Surrogate-model predictions

cubic V₃Sb(100)/orthorhombic FeAl₆(111) / ML-estimated r2SCAN+rVV10 / interface separation energy: 3.32 J m⁻²
face-centered cubic Pt(111)/cubic AlAs(110) / ML-estimated r2SCAN+rVV10 (remark: this method failed a lab check: work of separation) / interface separation energy: 2.77 J m⁻²
P4/nmm LaOBr(001) on P21/m ZrSe3(001) / ML-estimated r2SCAN+rVV10 / interface separation energy: 0.19 J m⁻²
B2 TmTl(100)/monoclinic Ni₃Sn₄(20-1) / ML-estimated r2SCAN+rVV10 / interface separation energy: 2.98 J m⁻²
Pm-3m Cu3Au(100) on I-42d ZnGeP2(110) / ML-estimated r2SCAN+rVV10 (remark: this method failed a lab check: work of separation) / interface separation energy: 2.21 J m⁻²
hexagonal Mg(10-11)/tetragonal Hf₃Si₂(110) / ML-estimated r2SCAN+rVV10 / interface separation energy: 2.61 J m⁻²
α-Al(110)/orthorhombic CaSnO₃(010) / ML-estimated r2SCAN+rVV10 (remark: this method failed a lab check: work of separation) / interface separation energy: 2.32 J m⁻²
R-3 ZnTiO3(10-14) on Cmcm NaAlF4(010) / ML-estimated r2SCAN+rVV10 / interface separation energy: 0.55 J m⁻²
orthorhombic NiSi(001)/tetragonal AlInP₂(100) [zincblende (110)] / ML-estimated r2SCAN+rVV10 (remark: this method failed a lab check: work of separation) / interface separation energy: 1.72 J m⁻²
R-3m HgIn(10-14) on P-3m1 PdTe2(0001) / ML-estimated r2SCAN+rVV10 / interface separation energy: 0.91 J m⁻²
Sc(0001) coating on Mo₅Si₃(101) (W5Si3 structure) / ML-estimated r2SCAN+rVV10 (remark: this method has passed no lab check, and failed one on pairs that react) / work of interfacial separation per unit area: 3.99 J m⁻²
tetragonal MoSi₂(101)/tetragonal SnO₂(100) / ML-estimated r2SCAN+rVV10 (remark: this method failed a lab check: work of separation) / interface separation energy: 2.12 J m⁻²